Estimates for ideal, clean interfaces

Task: estimate the surrogate r2SCAN+rVV10 result for Fd-3m YRh2(111) on P21/c La2Si2O7(001) (remark: this method failed a lab check: work of separation).
Answer: ideal work of separation 1.9 J/m2

Q: What does surrogate r2SCAN+rVV10 give for a film of Na (110) [Im3̄m] on InGaP₂ (001) [P4̄m2] [zincblende (100)] (remark: this method failed a lab check: work of separation)?
A: The ideal work of separation is 1.1 J/m2.

Q: What does surrogate r2SCAN+rVV10 give for a film of Cu₃VS₄ (110) [P4̄3m] on SrTiO₃ (110) [Pm3̄m]?
A: The ideal work of separation is 0.9 J/m2.

Q: What does surrogate r2SCAN+rVV10 give for a film of HfO₂ (001) [P4₂/nmc] on InGaN₂ (100) [Pmc2₁] [wurtzite (11-20)]?
A: The ideal work of separation is 1.8 J/m2.

Task: estimate the surrogate r2SCAN+rVV10 result for a film of Al (100) [Fm3̄m] on CaI₂ (0001) [P3̄m1] (remark: this method failed a lab check: work of separation).
Answer: ideal work of separation 0.2 J/m2

Q: What does surrogate r2SCAN+rVV10 give for a Fe (110)/WB (112) stack (remark: this method has passed no lab check, and failed one on pairs that react)?
A: The ideal work of separation is 4.6 J/m2.

Q: What does surrogate r2SCAN+rVV10 give for a film of C (0001) [P6₃/mmc] on GaSb (110) [F4̄3m] (remark: this method failed a lab check: work of separation)?
A: The ideal work of separation is 0.2 J/m2.

Task: estimate the surrogate r2SCAN+rVV10 result for a film of ZrO₂ (100) [Pca2₁] on Sb₂Te₂Se (0001) [R3̄m].
Answer: ideal work of separation 0.3 J/m2